# Surrogate-model predictions (not calculations)

spinel-type Li2MoO4 by ML-r²SCAN => hole effective mass 3.2 m₀
Pt6FeIn (Fm-3m, No. 225), (110)-oriented surface by ML-r²SCAN => surface energy per unit area 1.9 J/m^2
MnWO4 (Cm, No. 8) by ML-r²SCANh => estimated energy band gap 2.5 eV
K3Ni(CO3)(PO4) (P-1, No. 2) by ML-r²SCAN+U and HSE06 => static dielectric constant κ 6.2
ScCo6Al5 (P-3m1, No. 164) by ML-r²SCAN, from the Fermi surface => ⟨ħω_p⟩ 3.2 eV
LaSc2Se4 (Cmcm, No. 63), (023)-oriented surface by ML-r²SCAN => vacuum work function 3.8 eV
Sr2SiSe4 (Pnma, No. 62), I-on-Se substitution (I_{Se}), in the growth that favours it most by ML-r²SCAN+rVV10 with HSE06 band edges (remark: further charges may be stable) => midgap formation energy 1.4 eV
RbNa2As (Pmmn), (111) surface by ML-r²SCAN+rVV10 => surface energy per unit area 0.3 J/m^2
amorphous aluminum sodium silicon oxide (Al0.52Na0.38Si0.1O1.17) by ML-r²SCAN+rVV10 (remark: a learned potential made the glass) => energy of formation from the elements -2.9 eV/atom
Ba2SiSe2S2 (P21/m, No. 11) by ML-r²SCAN and r²SCAN+rVV10 => high-frequency dielectric constant 4.7
monolayer WSSe (S side down) on Pd(111) by ML-r²SCAN+rVV10 => unrelaxed separation energy per unit area 1.3 J/m^2
bismuth oxyselenide (112) (I4/mmm) on top of cadmium selenide (10-10) (P63mc) by ML-r²SCAN+rVV10 with HSE06 band edges => ΔE_v (Bi2O2Se relative to CdSe) 0.0 eV
fresnoite-type K2V3O8 by ML-r²SCAN+U => bulk modulus 41 GPa
Rh3Bi4 (C2/m, No. 12) by ML-r²SCAN => Drude plasma energy ħΩ_p 4.2 eV
CaMgHgSb2 (Pnma), temperature: 300 by ML-r²SCAN+rVV10 => average LTC at room temperature excluding isotope scattering, from r2SCAN Boltzmann transport calculations 0.5 W/mK
Mg3Zn2Ge2Sb5P (Pnma, No. 62) by ML-r²SCAN and r²SCAN+rVV10 => high-frequency dielectric constant 14